Surrogate-model predictions

crystal & symmetry & case & method & migration barrier [eV] \\
\hline
ZrO2 & P42/nmc & N migration by the interstitial mechanism, tetragonal, charge -1 & ML-predicted HSE06 & 1.23 \\
monoclinic hafnium dioxide & - & gold diffusing interstitially, +1 charge state & estimated r2SCAN & 2.58 \\
AlAs (aluminum arsenide) & - & phosphorus diffusing interstitially, -1 charge state & ML-r2SCAN & 0.95 \\
GaP (gallium(III) phosphide) & - & migration of the Ca_{Ga}–v_{Ga} pair, -4 charge state & ML-estimated r2SCAN & 2.24 \\
TiC & Fm-3m & Ag migration by the vacancy mechanism, rock-salt, on Ti's site, paired with a vacancy of Ti & estimated r2SCAN & 4.82 \\
rutile titania & - & aluminum diffusing interstitially, +1 charge state & surrogate HSE06 & 1.22 \\
wurtzite beryllia & - & migration of the Ge_{Be}–v_{Be} pair, neutral & ML-estimated HSE06 & 2.3 \\
orthorhombic disilicon dinitride oxide & - & ruthenium diffusing interstitially, +3 charge state & surrogate HSE06 & 0.89 \\
ZnTe (zinc telluride) & - & migration of the C_{Te}–v_{Te} pair, -2 charge state & surrogate r2SCAN & 2.11 \\
bixbyite yttrium(III) oxide & - & sodium diffusing interstitially, +1 charge state & ML-estimated r2SCAN & 1.36 \\
rock-salt zirconium mononitride & - & migration of the Pd_{N}–v_{N} pair & ML-estimated r2SCAN & 3.78 \\
In2O3 & Ia-3 & Re migration by the vacancy mechanism, bixbyite, on In's site, paired with a vacancy of In, charge -2 & estimated r2SCAN & 2.9 \\